Formula & Symmetry & Case & Functional & Remark & (0/-) level's depth below the conduction band minimum [eV] \\
\hline
Ge7Si25 & P1 & substitutional Fe on the Ge site (Fe_Ge) & ML-r2SCAN with HSE06 band edges & further charges may be stable & 0.37 \\